CaPd3P2 (C2/m), (001) surface by ML-DFT (r2SCAN) -> electron work function 2.68 eV